Machine-learning estimates, not calculations

{"compound": "alpha-quartz GeO2", "system": "1NN complex of substitutional P on the Ge site with Sr at a site normally held by Ge", "method": "ML-estimated HSE06", "remark": "shallow levels aren't counted", "transition level above valence band (0/-1) [eV]": 2.23}
{"compound": "cubic Sc2O3", "space_group": "Ia-3", "system": "B occupying one Sc site and Hf occupying one Sc site side by side", "method": "estimated HSE06", "remark": "shallow levels aren't counted", "transition level above valence band (-2/-3) [eV]": 5.62}
{"compound": "bulk 2H-MoS2", "system": "Ca in place of one Mo atom paired with Si in place of one S atom", "method": "ML-predicted HSE06", "remark": "shallow levels aren't counted", "0/-1 level relative to the VBM [eV]": 0.8}
{"compound": "wurtzite GaN", "system": "As_Ga-Ni_i complex", "method": "ML-predicted HSE06", "remark": "shallow levels aren't counted", "transition level above valence band (+3/+2) [eV]": 0.56}
{"compound": "m-HfO2", "system": "F substituting for O neighboring a vanadium interstitial", "method": "ML-predicted HSE", "remark": "shallow levels aren't counted", "(0/−1) charge transition level above the VBM [eV]": 5.11}
{"compound": "monoclinic Ga2O3", "system": "Ba_Ga-Lu_Ga complex", "method": "ML-predicted HSE06", "remark": "shallow levels aren't counted", "transition level above valence band (+1/0) [eV]": 0.99}
{"compound": "alpha-quartz SiO2", "space_group": "P3221", "system": "complex of a F_i interstitial and an O_i interstitial", "method": "ML-HSE06", "remark": "shallow levels aren't counted", "transition level above valence band (0/-1) [eV]": 3.04}
{"compound": "zinc-blende SiGe", "system": "complex of B replacing a Si atom and a Ni_i interstitial, an ordered alloy", "method": "estimated HSE06", "remark": "shallow levels aren't counted", "E(+1/0) − E_VBM [eV]": 0.03}
{"compound": "α-Al2O3", "system": "C atom occupying an Al site paired with a Ta atom occupying an Al site", "method": "ML-predicted HSE06", "remark": "shallow levels aren't counted", "transition level above valence band (+1/0) [eV]": 4.94}
{"compound": "4H-SiC", "system": "As in place of one Si atom next to substitutional Sb on the Si sublattice", "method": "surrogate HSE06", "remark": "shallow levels aren't counted", "(+2/0) level measured from the valence band maximum [eV]": 2.94}
{"compound": "zinc-blende ZnS", "system": "titanium substituting for zinc beside silver on the zinc site", "method": "ML-predicted HSE06", "remark": "shallow levels aren't counted", "thermodynamic charge transition level (+1/0) from the valence band [eV]": 1.75}
{"compound": "rock-salt MgO", "system": "Ag on Mg's site next to interstitial Li", "method": "ML-predicted HSE06", "remark": "shallow levels aren't counted", "thermodynamic +1/0 level above the valence band [eV]": 1.79}
{"compound": "zinc-blende ZnTe", "system": "substitutional Li on the Zn sublattice next to interstitial Zn", "method": "ML-HSE06", "remark": "shallow levels aren't counted", "transition level for +1/-1 relative to the VBM [eV]": 1.75}
{"compound": "bixbyite In2O3", "system": "P occupying one In site and a single O vacancy on neighbouring sites", "method": "estimated HSE06", "remark": "shallow levels aren't counted", "transition level above valence band (+4/+2) [eV]": 1.85}
{"compound": "cubic GaAs", "system": "In_Ga-As_i complex", "method": "estimated HSE06", "remark": "shallow levels aren't counted", "thermodynamic 0/-1 level above the valence band [eV]": 0.96}
{"compound": "hexagonal La2O3", "system": "extra N atom between lattice sites in the first coordination shell of one Li atom in an interstitial position", "method": "estimated HSE06", "remark": "shallow levels aren't counted", "ε(0/-2) − E_V [eV]": 5.11}